Machine-learning estimates, not calculations

wurtzite GaN (P63mc), Mn on Ga's site next to interstitial Cl
functional: estimated HSE
binding energy (positive means attraction) for (Mn_Ga-Cl_i)^{0} from Mn_Ga^{-} + Cl_i^{+}: 1.33 eV

2H-molybdenum disulphide, complex formed by Ga substituting for Mo and Ga substituting for Mo (GaMo–GaMo)
functional: ML-estimated HSE
binding energy (positive means attraction) for EF at the VBM: 0.62 eV

monoclinic HfO2 (P21/c), Mn on Hf's site next to Zr on Hf's site
functional: ML-HSE
binding energy (positive means attraction) for EF at the CBM: 0 eV

monoclinic ZrO2 (P21/c), Cl on O's site next to interstitial Ni
functional: ML-HSE
remark: shallow levels aren't counted
(4+/3+) charge transition level below the CBM: 4.52 eV

CaF2 (Fm-3m), C on F's site next to Ta on Ca's site
functional: ML-estimated HSE
binding energy (positive means attraction) for (C_F-Ta_Ca)^{0} from C_F^{-} + Ta_Ca^{+}: 2.9 eV

alpha-aluminum oxide, complex formed by Nb substituting for Al and Be substituting for Al (NbAl–BeAl)
functional: ML-predicted HSE
remark: shallow levels aren't counted
(0/−) charge transition level above the VBM: 5.56 eV

HfZrO4 (Pc), Y on Zr's site next to interstitial F, an ordered alloy
functional: ML-estimated HSE
binding energy (positive means attraction) for Fermi level at the host's own trapped hole's level: 0.97 eV

ZnTe (F-43m), As on Zn's site next to interstitial Cr
functional: ML-estimated HSE
binding energy (positive means attraction) for EF at the VBM: -0.21 eV

anatase titania, complex formed by Si substituting for O and Re substituting for Ti (SiO–ReTi)
functional: ML-predicted HSE
binding energy (positive means attraction) for (Re_Ti-Si_O)^{5+} from Re_Ti^{2+} + Si_O^{3+}: -0.02 eV

rocksalt titanium monocarbide (Fm-3m), V_Ti-mediated Pd_Ti diffusion
functional: ML-r²SCAN
migration barrier: 4.85 eV

MgO (Fm-3m), F on O's site next to a vacancy of O
functional: ML-estimated HSE
remark: shallow levels aren't counted
(+/0) charge transition level above the VBM: 6.43 eV

zinc-blende GaAs (F-43m), F on As's site next to interstitial O
functional: estimated HSE
binding energy (positive means attraction) for EF at the VBM: 0.74 eV

β-silicon carbide, complex formed by a C interstitial and Bi substituting for Si (C_i–Bi_Si)
functional: ML-estimated HSE
binding energy (positive means attraction) for neutral pair from neutral constituents: 0.74 eV

zircon-type hafnium orthosilicate (I4_1/amd), V_O-mediated Se_O diffusion, q = -2
functional: ML-r²SCAN
migration barrier: 4.48 eV

zincblende Si0.5Ge0.5, complex formed by Na substituting for Si and Ga substituting for Si (NaSi–GaSi), ordered alloy
functional: surrogate HSE
binding energy (positive means attraction) for (Ga_Si-Na_Si)^{2-} from Ga_Si^{-} + Na_Si^{-}: -0.12 eV

wurtzite beryllia, complex formed by a C interstitial and Li substituting for Be (C_i–Li_Be)
functional: ML-predicted HSE
remark: shallow levels aren't counted
(3+/+) charge transition level above the VBM: 2.5 eV

zinc(II) oxide, complex formed by Y substituting for Zn and Y substituting for Zn (YZn–YZn)
functional: estimated HSE
binding energy (positive means attraction) for EF at the CBM: -0.44 eV

diamond (carbon), complex formed by a F interstitial and a substitutional Mg atom (F_i–Mg_C)
functional: ML-estimated HSE
remark: shallow levels aren't counted
(+/0) charge transition level above the VBM: 0.22 eV

tetragonal zirconium orthosilicate (I4_1/amd), complex formed by Se substituting for O and Mn substituting for Si (SeO–MnSi)
functional: estimated HSE
binding energy (positive means attraction) for (Mn_Si-Se_O)^{-} from Mn_Si^{-} + Se_O^{0}: 0.68 eV

diamond-cubic Ge (Fd-3m), Sn on Ge's site next to interstitial Mn
functional: surrogate HSE
binding energy (positive means attraction) for neutral pair from neutral constituents: 0.07 eV

c-indium(III) oxide, complex formed by a Mn interstitial and an In interstitial (Mn_i–In_i)
functional: estimated HSE
binding energy (positive means attraction) for (In_i-Mn_i)^{5+} from In_i^{3+} + Mn_i^{2+}: -1.56 eV

Si2N2O (Cmc21), Te on O's site next to a vacancy of Si
functional: ML-estimated HSE
remark: shallow levels aren't counted
(2−/3−) charge transition level below the CBM: 1.28 eV

α-quartz germania (P3_121), interstitial Br diffusion, q = +3
functional: estimated r²SCAN
migration barrier: 1.21 eV

quartz (silicon dioxide) (P3_221), complex formed by a N interstitial and a F interstitial (N_i–F_i)
functional: ML-estimated HSE
binding energy (positive means attraction) for neutral pair from neutral constituents: 3.17 eV